Approximate values from a learned model for real and hypothetical materials (not calculations):

Formula, Space group, Functional, Estimated electronic band gap [eV]
Rb₆Ta₃Te₁₀Rh, "P6₃mc, #186", ML-HSE06, 1.47
Ni2TiO4, P4322, ML-DD-RSH-CAM with spin-orbit coupling, 4.60
LiScS2, P3m1, ML-HSE06, 2.90
Al₆In₁₇LuO₃₆, "P1, #1", ML-GW (G0W0@r²SCAN), 3.80